At the ML-DFT (r2SCAN) level, HfRuRh2In2 (Cmmm) shows a volume magnetization μ_0M of 0.019 T.